# Surrogate-model predictions for possibly hypothetical materials

compound, symmetry, case, method, remark, transition level above valence band (+1/0) [eV]
CsMg(N3)3·H2O, P-1, vacant N site, ML-DD-RSH-CAM, further charges may be stable, 5.17
Sb2Te2S, R-3m, I on the S site, ML-DFT-HSE06, further charges may be stable, 0.49
Y3OPS2, C2/m, O on S's site, ML-DD-RSH-CAM, further charges may be stable, 0.17
Cd7NiO8, P3m1, Li on the Ni site, ML-r2SCAN with HSE06 band edges, further charges may be stable, 0.23
aluminum nitride, P63mc, Ti on the Al site, ML-PBE0, further charges may be stable, 3.85
In6PtGe2O9, Fm-3m, vacant O site, ML-r2SCAN with HSE06 band edges, further charges may be stable, 1.96
X1-lanthanum oxyorthosilicate, -, vacant O site, ML-DFT-HSE06, further charges may be stable, 4.85
Cs2NaLiHfSiF12, P1, Cs vacancy, ML-DD-RSH-CAM, further charges may be stable, 2.57
Al8In3BP12, P1, vacant B site, ML-r2SCAN with HSE06 band edges, further charges may be stable, 0.97
Li2NH3Te, C2/m, vacant H site, ML-r2SCAN with HSE06 band edges, further charges may be stable, 0.69
AgY4Li3Se2S6, Pm, Gd on the Li site, ML-DFT-HSE06, further charges may be stable; 4f levels left out, 2.48
CaSiO3, P21/c, La on Ca's site, ML-r2SCAN with HSE06 band edges, further charges may be stable, 6.01
Ba3Sr2Si2N6, C2/c, Ba on Sr's site, ML-r2SCAN with HSE06 band edges, further charges may be stable, 0.13
Sn3Sb2SeI4, P-1, vacant I site, ML-r2SCAN+rVV10 with HSE06 band edges, further charges may be stable, 0.70
Ba5Th2Ga2P8, I41/acd, P vacancy, ML-DD-RSH-CAM, further charges may be stable, 1.00
TiLiSr2O5, P21, Ti on the Sr site, ML-r2SCAN with HSE06 band edges, further charges may be stable, 3.29